formula & method & remark & hole barrier from In$_{0.375}$Ga$_{0.625}$As into AlAs [eV] \\
\hline
Ga$_{0.625}$In$_{0.375}$As/AlAs on a (001) InP substrate & ML-HSE06 + spin-orbit coupling & this method failed a lab check & 0.44 \\